formula & space group & case & method & lattice thermal diffusivity [mm²/s] \\
\hline
KLi$_{2}$BS$_{3}$ & P4$_{2}$nm, #102 & at 300 K & ML-r2SCAN meta-GGA & 0.50 \\
Bi4GeO8 & Pnma & at 300 K & ML-r2SCAN meta-GGA & 0.51 \\
Al$_{2}$GeTe & I$\bar{4}$2d, #122 & at 300 K & ML-r²SCAN+rVV10 & 16.7 \\
Hg$_{3}$Sr$_{2}$CaTe$_{6}$ & C2/m, #12 & at 300 K & ML-r²SCAN+rVV10 & 0.46 \\
La3Hg2VS8 & R-3m & at 300 K & ML-r2SCAN meta-GGA & 0.65 \\
MgHgCd$_{2}$S$_{4}$ & P$\bar{3}$m1, #164 & at 300 K & ML-r2SCAN meta-GGA & 1.50 \\
BaScAgO$_{3}$ & P4$_{2}$/nmc, #137 & at 300 K & ML-r2SCAN meta-GGA & 1.51 \\
Ag2V2O7 & P3m1 & at 300 K & ML-r²SCAN+U & 0.55 \\
CrRuTeO6 & P-31c & at 300 K & ML-r²SCAN+U & 7.3 \\
ZnSiAs$_{2}$ & Pmc2$_{1}$, #26 & at 300 K & ML-r²SCAN+rVV10 & 13.9 \\
Sr2ScGaS5 & Cmc21 & at 300 K & ML-r2SCAN meta-GGA & 1.61 \\
K$_{2}$HfRuH$_{6}$ & I4$_{1}$22, #98 & at 300 K & ML-r2SCAN meta-GGA & 2.52 \\
Sr3La2USbP11 & Fm-3 & at 300 K & ML-r²SCAN+rVV10 & 1.59 \\
KCsMnO$_{2}$ & C2/c, #15 & at 300 K & ML-r²SCAN+U & 0.51 \\
Be2OS & P-4m2 & at 300 K & ML-r2SCAN meta-GGA & 41 \\
K$_{4}$UO$_{2}$(CO$_{3}$)$_{3}$ & Amm2, #38 & at 300 K & ML-r2SCAN meta-GGA & 0.39 \\
BiAsTe$_{3}$ & P$\bar{3}$1m, #162 & at 300 K & ML-r²SCAN+rVV10 & 0.90 \\
Sr$_{2}$InOsO$_{6}$ & P2$_{1}$/c, #14 & at 300 K & ML-r²SCAN+U & 1.54 \\
Na$_{6}$SbPS$_{8}$ & P2/c, #13 & at 300 K & ML-r2SCAN meta-GGA & 0.375 \\
K$_{2}$RbNa$_{3}$Cd$_{6}$P$_{6}$ & P$\bar{3}$m1, #164 & at 300 K & ML-r²SCAN+rVV10 & 0.86 \\
SrMgNiH$_{6}$ & Pbcm, #57 & at 300 K & ML-r2SCAN meta-GGA & 2.10 \\
AgCd$_{2}$AlO$_{4}$ & I$\bar{4}$2m, #121 & at 300 K & ML-r2SCAN meta-GGA & 0.53 \\
RbNiBr$_{3}$ & P6$_{3}$/mmc, #194 & at 300 K & ML-r²SCAN+U & 0.63 \\
CsPOS$_{2}$ & Immm, #71 & at 300 K & ML-r2SCAN meta-GGA & 0.66 \\
Hg2CdZnSe4 & I-42m & at 300 K & ML-r²SCAN+rVV10 & 0.48 \\
RuO(ZrO$_{4}$) & C2/c, #15 & at 300 K & ML-r2SCAN meta-GGA & 2.37 \\
LaSr2TaN4 & P21 & at 300 K & ML-r2SCAN meta-GGA & 1.73 \\
LiScHfS$_{4}$ & Imma, #74 & at 300 K & ML-r2SCAN meta-GGA & 3.14 \\
TaO$_{2}$F & C2/c, #15 & at 300 K & ML-r2SCAN meta-GGA & 3.40 \\
Lu$_{2}$CdSe$_{4}$ & Imma, #74 & at 300 K & ML-r²SCAN+rVV10 & 2.04 \\
monoclinic strontium nickel ruthenium oxide Sr₃NiRuO₆ & C2/c & 300 K & ML-r²SCAN+U & 1.31 \\
GaAl$_{4}$N$_{5}$ & C2/c, #15 & at 300 K & ML-r²SCAN+rVV10 & 39 \\